Output of a DFT surrogate (not first-principles results)

Q: What does ML-r2SCAN+rVV10 give for CuAu(101) on a MoSi2(110) substrate (remark: this method failed a lab check)?
A: The interfacial work of separation is 2.7 J/m2.

Q: What does ML-r2SCAN+rVV10 give for Bi(0001) on RuSi(110) (caesium chloride structure) (remark: this method failed a lab check)?
A: The interfacial work of separation is 1.0 J/m2.

Task: estimate the ML-r2SCAN+rVV10 result for Pt3Sn(111) on a NaF(110) substrate (remark: this method failed a lab check).
Answer: interfacial work of separation 0.6 J/m2

Q: What does ML-r2SCAN+rVV10 give for Sr(001) on MoN(0001) (δ-MoN structure) (remark: this method failed a lab check)?
A: The interfacial work of separation is 2.4 J/m2.

Task: estimate the ML-r2SCAN+rVV10 result for Ni(111) on a Ta2C(01−11) substrate (remark: this method failed a lab check).
Answer: interfacial work of separation 4.3 J/m2

Q: What does ML-r2SCAN+rVV10 give for Ru(0001) on NaF(110) (rock salt structure) (remark: this method failed a lab check)?
A: The interfacial work of separation is 0.6 J/m2.

Q: What does ML-r2SCAN+rVV10 give for Fe(110) on a Ta-terminated Ta2N(0001) substrate (remark: this method failed a lab check)?
A: The interfacial work of separation is 5.5 J/m2.

Task: estimate the ML-r2SCAN+rVV10 result for Cu(111) on a CaZrO3(001) substrate (remark: this method failed a lab check).
Answer: interfacial work of separation 1.1 J/m2

Q: What does ML-r2SCAN+rVV10 give for Pd(111) on a B-terminated TaB2(0001) substrate (remark: this method failed a lab check)?
A: The interfacial work of separation is 3.9 J/m2.

Q: What does ML-r2SCAN+rVV10 give for Co(0001) on a LaInO3(010) substrate (remark: this method failed a lab check)?
A: The interfacial work of separation is 2.4 J/m2.

Task: estimate the ML-r2SCAN+rVV10 result for Sn(100) on a RuSi(110) substrate (remark: this method failed a lab check).
Answer: interfacial work of separation 1.7 J/m2

Q: What does ML-r2SCAN+rVV10 give for Ni(001) on a C49-structured TiSi2(010) substrate (remark: this method failed a lab check)?
A: The interfacial work of separation is 4.4 J/m2.

Q: What does ML-r2SCAN+rVV10 give for CuAu(101) on a HfSi(210) substrate (remark: this method failed a lab check)?
A: The interfacial work of separation is 2.7 J/m2.

Q: What does ML-r2SCAN+rVV10 give for CuPd(110) on B-ended Ta2B(001) (CuAl2 structure) (remark: this method failed a lab check)?
A: The interfacial work of separation is 4.2 J/m2.

Task: estimate the ML-r2SCAN+rVV10 result for NiAl(110) on PtSi(011) (MnP structure) (remark: this method failed a lab check).
Answer: interfacial work of separation 2.5 J/m2

Task: estimate the ML-r2SCAN+rVV10 result for Zn(0001) on a N-terminated Ta2N(11−21) substrate (remark: this method failed a lab check).
Answer: interfacial work of separation 1.3 J/m2

Q: What does ML-r2SCAN+rVV10 give for CuZn(110) on Sc2O3(110) (bixbyite structure) (remark: this method failed a lab check)?
A: The interfacial work of separation is 1.0 J/m2.

Task: estimate the ML-r2SCAN+rVV10 result for Sc(0001) on a La2O3(0001) substrate (remark: this method failed a lab check).
Answer: interfacial work of separation 1.7 J/m2

Q: What does ML-r2SCAN+rVV10 give for Pt(111) on a HfC(001) substrate (remark: this method failed a lab check)?
A: The interfacial work of separation is 3.5 J/m2.

Task: estimate the ML-r2SCAN+rVV10 result for Zn(0001) on a zinc blende-structured SiC(110) substrate (remark: this method failed a lab check).
Answer: interfacial work of separation 1.8 J/m2

Task: estimate the ML-r2SCAN+rVV10 result for Al(111) on a Ti2N(111) substrate (remark: this method failed a lab check).
Answer: interfacial work of separation 2.4 J/m2

Q: What does ML-r2SCAN+rVV10 give for Pb(001) on SiO2(101) (α-cristobalite structure) (remark: this method failed a lab check)?
A: The interfacial work of separation is 0.2 J/m2.

Task: estimate the ML-r2SCAN+rVV10 result for CoAl(110) on a NaTaO3(010) substrate (remark: this method failed a lab check).
Answer: interfacial work of separation 0.6 J/m2

Task: estimate the ML-r2SCAN+rVV10 result for Pt(111) on a Ni2Si(210) substrate (remark: this method failed a lab check).
Answer: interfacial work of separation 4.2 J/m2

Task: estimate the ML-r2SCAN+rVV10 result for Pb(001) on NiSi2(110) (fluorite structure) (remark: this method failed a lab check).
Answer: interfacial work of separation 1.1 J/m2

Q: What does ML-r2SCAN+rVV10 give for Ti(0001) on a CaWO4(001) substrate (remark: this method failed a lab check)?
A: The interfacial work of separation is 2.8 J/m2.

Task: estimate the ML-r2SCAN+rVV10 result for Sn(100) on TiN(110) (rock salt structure) (remark: this method failed a lab check).
Answer: interfacial work of separation 1.9 J/m2

Q: What does ML-r2SCAN+rVV10 give for Rh(111) on V-ended V3Si(111) (A15 structure) (remark: this method failed a lab check)?
A: The interfacial work of separation is 5.2 J/m2.

Task: estimate the ML-r2SCAN+rVV10 result for Ir(001) on a Re-terminated ReB2(0001) substrate (remark: this method failed a lab check).
Answer: interfacial work of separation 6.2 J/m2

Q: What does ML-r2SCAN+rVV10 give for Co(0001) on a B-terminated NbB2(0001) substrate (remark: this method failed a lab check)?
A: The interfacial work of separation is 4.4 J/m2.

Q: What does ML-r2SCAN+rVV10 give for NiAl(110) on a Li2CO3(001) substrate (remark: this method failed a lab check)?
A: The interfacial work of separation is 0.4 J/m2.